Within ML-r2SCAN+rVV10, Co2Te2Se (R-3m, No. 166) is found to have a charge-current spin polarization Pj of 24 %.